# Neural-network predictions for possibly hypothetical materials

compound; symmetry; case; method; remark; result
Ga0.4375In0.5625As/Zn0.6875Mg0.3125S0.125Se0.875 interface, (001) orientation, at the in-plane lattice constant of Si0.25Ge0.75; -; -; ML-HSE06+SOC; this method failed a lab check; hole barrier from the first layer into the second layer 1.41 eV
(2 3 0) LiHf14TiN16 surface; Pmn21; -; ML-DFT-r2SCAN; -; adsorption energy E_ads of N at the r2SCAN level -0.96 eV
BaYSn4N7; P63mc; at 300 K; ML-DFT-r2SCAN; -; lattice contribution to thermal conductivity in the isotopically pure limit 7.8 W/(m K)
a-WSiH (atomic ratio W:Si:H = 48:18:34, 2.175 g/cm3); -; -; ML-r²SCAN+rVV10; a learned potential made the glass; Young's modulus 190 GPa
Na14Cd2O9; P-3; N_O, at the defect's most favorable μ limit; ML-r²SCAN with HSE06 band edges; further charges may be stable; defect formation energy E^f for a mid-gap Fermi level 3.19 eV
Ca2MnAlO5; P21; calculated at 300 K; ML-r²SCAN+U; -; lattice contribution to thermal conductivity in the isotopically pure limit 2.61 W/(m K)
(10-10) InTi3C2 MAX phase surface; -; -; ML-RPBE; -; energy of hydrogen adsorption with the revised Perdew–Burke–Ernzerhof (RPBE) functional -0.48 eV
C30H15IAs9; P1; -; ML-r²SCAN+rVV10; -; m_h* 2.77 mₑ
Ni3Fe; P6322; -; ML-DFT-r2SCAN; -; electrical resistivity at 300 K 3.59 μΩ cm
monolayer WSSe (Se side down) in contact with Sn(100); -; -; ML-r²SCAN+rVV10; -; rigid work of separation 0.39 J/m²
Y2MgO4; Fd-3m; Ba_i, at the defect's most favorable μ limit; ML-r²SCAN+rVV10 with HSE06 band edges; further charges may be stable; defect formation energy E^f for a mid-gap Fermi level 0.97 eV
Ni3Fe5In16; P4/mmm; -; ML-DFT-r2SCAN; -; bulk modulus B_0 79 GPa
two-layer TaNi2Se3; -; -; ML-r²SCAN+rVV10; this method failed a lab check; ideal work of separation 0.343 J/m²
Fd-3m LaPt2(110) on P63/mmc Ru(10-10); -; -; ML-r²SCAN+rVV10; this method failed a lab check; work of separation W_sep 3.89 J/m²
ZnSnSiO5; Pcca; Sn vacancy; ML-DFT-HSE06; further charges may be stable; (-/0) CTL above the VBM 1.83 eV
VPt3; Pm-3m; (211) surface; ML-DFT (LDA); -; E_vac − E_F 5.26 eV
(0 1 0) Sr6Cd7H26 surface; C2/m; from the bulk band edges; ML-DFT-HSE06; -; ionization potential (IP) 5.60 eV
SnP2O7; P21/c; temperature: 300; ML-DFT-r2SCAN; -; κ_L (avg., isotopically pure, 300 K, r2SCAN-BTE) 2.36 W/(m K)
NbCrN on diamond(001); -; -; ML-r²SCAN with HSE06 band edges; this method failed a lab check; n-type barrier height 4.21 eV
Fm-3m Pd(100) on P63mc HgS(10-10) [4H polytype], fit 3; -; -; ML-r²SCAN+rVV10; this method failed a lab check; work of separation W_sep 2.16 J/m²
Fm-3m Rh(100) on Pnma SrHfO3(001); -; -; ML-r²SCAN+rVV10 with HSE06 band edges; this method failed a lab check; n-type barrier height 2.39 eV
CaInN; Cmcm; -; ML-DFT-r2SCAN; -; bulk modulus B_0 72 GPa
monolayer ZrSe2 in contact with Td-MoTe2; -; -; ML-r²SCAN+rVV10 with HSE06 band edges; this method failed a lab check; n-type barrier height 0.24 eV
Pd6AgGe; P4/mmm; -; ML-DFT-r2SCAN; without LO-TO splitting; ω_max(Γ) 223 cm-1